Predictions of a model fitted to DFT for known or invented materials (not calculations):

Crystal & Space group & System & Theory & Remark & Result \\
\hline
glassy SiO$_{2}$-HfO$_{2}$ (molar ratio 65:35) & - & - & ML-r2SCAN with HSE06's shift & a learned potential made the glass; this method failed a lab check & predicted Tauc gap 6.2 eV \\
amorphous Si54Bi24Ta22 oxide & - & - & ML-DFT (r2SCAN) & a learned potential made the glass & static dielectric constant 10 \\
ZnBe$_{5}$O$_{6}$(10$\bar{1}$0) surface & P31m & - & an ML model of the study of adsorption in HSE06+D4 (starting from r2SCAN's structures) & - & adsorption energy of OH by HSE06+D4 1.6 eV \\
Ge$_{5}$RuIr$_{6}$ & C2/m & - & ML-DFT (r2SCAN) & - & formation energy -0.2 eV per atom \\
GaN channel with an amorphous Ge$_{2}$In$_{2}$O$_{7}$ dielectric & - & - & ML-r2SCAN with hybrid band edges & a learned potential made the glass; this method failed a lab check & electron barrier -0.6 eV \\
CaLaMoO4 & I4mm & - & ML-DFT (r2SCAN) & - & bulk modulus 151 GPa \\
Sr$_{6}$Zn$_{2}$CdAs$_{3}$P$_{3}$ & Cmc2$_{1}$ & - & ML-r2SCAN+rVV10 & - & electron effective mass 0.24 electron masses \\
Cs2AgTaTe4 & P1 & - & ML-PBEsol+U & without LO-TO splitting & highest zone-center phonon 216 cm⁻¹ \\
SiS$_{2}$ & P$\bar{3}$m1 & S–Si antisite pair, charge: 0 & ML-r2SCAN+rVV10 & - & energy to exchange two nearby atoms 5.3 eV \\
I-42d SiO2(101) on F-43m InAs(111)A, fit 3 & - & - & ML-r2SCAN+rVV10 with HSE06 band edges & - & valence offset (film less substrate) -4.1 eV \\
LaFeGe & P$\bar{6}$m2 & - & ML-r2SCAN, quasi-harmonic to first order & - & mean linear thermal expansion at 300 K by r2SCAN 11 10⁻⁶/K \\
Tc$_{5}$Mo$_{10}$I$_{2}$Cl$_{3}$O$_{35}$ & P2$_{1}$/m & - & ML-DFT (r2SCAN) & - & bulk modulus 51 GPa \\